Estimated by a model fitted to DFT

Compound, Space group, Case, Method, Remark, Result
zinc-blende ZnS, -, Hf(i)^+2, estimated HSE06, -, long-range migration barrier 1.42 eV
zinc-blende InP, -, As_In-O_P complex, ML-HSE06, -, binding energy associated with As_In(0) + O_P(0) → As_In–O_P(0) 1.18 eV
monoclinic ZrO2, -, C on the O sublattice in the first coordination shell of one W atom in place of a host Zr atom, ML-HSE06, -, binding energy of the pair in charge state +4 0.51 eV
4H-SiC, P63mc, single Lu atom replacing C and one Cl atom in place of a host C atom on neighbouring sites, ML-predicted HSE06, -, charge-conserving binding energy for Cl_C(+3) + Lu_C(0) → Cl_C–Lu_C(+3) 0.72 eV
α-Al2O3, -, C_O-Li_Al pair, ML-predicted HSE06, -, neutral complex dissociation energy 5.65 eV
α-quartz SiO2, -, Be on Si's site next to Zr on Si's site, surrogate HSE06, -, complex binding energy with E_F at the valence band's top 0.9 eV
CuAu-I ordered InGaAs2, P-4m2, "substitutional Fe on the In site immediately neighbouring an interstitial Li atom, an ordered alloy", surrogate HSE06, -, pair binding energy (Fe_In(0) + Li_i(+1) → Fe_In–Li_i(+1)) 0.09 eV
"Hf0.5Zr0.5O2 in hafnia's polar orthorhombic form, with Hf and Zr in alternate (001) planes", -, scandium atom occupying a zirconium site beside sodium replacing a hafnium atom, surrogate HSE06, shallow levels aren't counted, transition level above valence band (0/-1) 1.06 eV
beta-Si3N4, -, S_N-Sn_Si pair, surrogate HSE06, -, reaction energy gain for S_N(+1) + Sn_Si(-2) → S_N–Sn_Si(-1) 2.31 eV
hexagonal La2O3, -, Ga substituting for La directly beside the O monovacancy, estimated HSE06, -, charge-conserving binding energy for Ga_La(-2) + v_O(-1) → Ga_La–v_O(-3) 0.73 eV
zincite (ZnO), -, Ag_Zn-V_Zn complex, surrogate HSE06, -, binding energy (attraction positive) for Ag_Zn(0) + v_Zn(-2) → Ag_Zn–v_Zn(-2) 0.56 eV
GaN, -, "H_int [-1], wurtzite", ML-r2SCAN, -, diffusion barrier 1.6 eV
diamond-cubic Ge, Fd-3m, As on the Ge sublattice and a single Te atom replacing Ge side by side, ML-HSE06, shallow levels aren't counted, +2/+1 thermodynamic level below the CBM 0.54 eV
ZB GaAs, -, 1NN complex of a single S atom replacing As with Ba at a site normally held by Ga, estimated HSE06, -, complex binding energy for total charge 0 0.93 eV
beta-Ga2O3, C2/m, Mo occupying one Ga site next to the Zr_Ga substitutional defect, estimated HSE06, shallow levels aren't counted, +2/+1 ionization level above the VBM 2.76 eV
m-HfO2, -, "complex of barium at a hafnium site and an extra, interstitial oxygen atom", ML-estimated HSE06, shallow levels aren't counted, "-2/-4 level, VBM-referenced 2.95 eV"